Calculated results with some random noise added

With approximate HSE06, we obtain for a Be substitutional on In (Be_{In}) in c-indium(III) oxide (remark: the host may rearrange around Be_In(+1)) an E(1+/0) - E_VBM of 1.15 eV.